ML estimates for possibly hypothetical materials (not calculations)

formula; theory; predicted Eg(first layer) [eV]
InxAl1−xAs (x = 0.125)/ZnxMg1−xSe (x = 0.125) heterojunction on a (110) GaAs substrate; ML-HSE06 + spin-orbit coupling; 1.85
GaAs1−xSbx (x = 0.3125)/InP heterojunction on a (001) In0.5Al0.5Sb substrate; ML-HSE06 + spin-orbit coupling; 0.097
InAs/MgSe0.4375Te0.5625 on InP(110); ML-HSE06 + spin-orbit coupling; 0.350
In0.3125Al0.6875As0.3125P0.6875/In0.875Ga0.125As0.0625P0.9375 heterojunction on a (110) InP substrate; ML-HSE06 + spin-orbit coupling; 1.68